Task: estimate the ML-r²SCAN result for RhInTi₂Sb₂ [I-42d].
Answer: universal anisotropy index 0.10

Q: What does ML-r²SCAN give for SnZnIr₂ [P2₁/m]?
A: The interband ε2 (0.5 eV) is 41.